Estimates for ideal, clean interfaces

estimated r2SCAN+rVV10 predicts that Co2MnGa(111)/NbRu(101) has a work of separation (WoS) of 4.71 J m⁻².